Surrogate-model predictions for possibly hypothetical materials (not simulated directly):

| crystal | space group | case | theory | remark | result |
|---|---|---|---|---|---|
| amorphous Pt55Ba28Ge17 oxide | - | - | ML-r2SCAN+rVV10 | a learned potential made the glass | density 6.6 g cm⁻³ |
| Si in Ni at 550 K | - | - | ML-r²SCAN | - | free energy change per solute atom on segregation from the bulk to grain boundaries -0.4 eV |
| Pt<sub>2</sub>IrNi | R3m, #160 | Pt–Ni antisite pair, charge: 0 | ML-r²SCAN | - | close anti-site pair energy 0.0 eV |
| Y<sub>2</sub>NBr<sub>2</sub>(0001) surface | P-3m1, #164 | - | ML-r²SCAN | - | meta-GGA (r2SCAN) adsorption energy for *Cl 0.0 eV |
| LiFeS<sub>2</sub>O<sub>8</sub> | C2/m, #12 | - | ML-r2SCAN+U | without LO-TO splitting | highest phonon wavenumber at q = 0 (without LO–TO splitting) 1276 cm^-1 |
| amorphous 78.8SiO<sub>2</sub>–14.5B<sub>2</sub>O<sub>3</sub>–6.7Al<sub>2</sub>O<sub>3</sub> (mol%) | - | - | ML-r²SCAN | a learned potential made the glass | zero-frequency dielectric constant 3.9 |
| Hf<sub>2</sub>GeO<sub>6</sub> | I4/m, #87 | - | ML-HSE06 | - | estimated electronic band gap 5.8 eV |
| YbBaGe<sub>4</sub>N<sub>7</sub> | P6<sub>3</sub>mc, #186 | - | ML-r2SCAN and HSE06 | - | low-frequency dielectric constant 15 |
| I41/a BaMoO4(001) on F-43m AlSb(100) | - | - | ML-r2SCAN+rVV10 | this method failed a lab check | work of separation 0.9 J/m2 |
| ZnSc<sub>3</sub>Pd | Cmcm, #63 | - | ML-r²SCAN | - | heat of formation -0.5 eV/atom |
| Zn<sub>3</sub>Pd<sub>2</sub>Ca<sub>4</sub>(001) surface | P2/m, #10 | - | ML-r²SCAN | - | surface energy γ 0.7 J/m2 |
| In<sub>0.1875</sub>Al<sub>0.8125</sub>As<sub>0.0625</sub>P<sub>0.9375</sub>–AlGaSb (31.25% Al) heterointerface, strained to GaAs (001) | - | - | ML-HSE06 with spin–orbit coupling | this method failed a lab check | ΔE<sub>c</sub> (Al<sub>0.3125</sub>Ga<sub>0.6875</sub>Sb relative to In<sub>0.1875</sub>Al<sub>0.8125</sub>As<sub>0.0625</sub>P<sub>0.9375</sub>) 0.2 eV |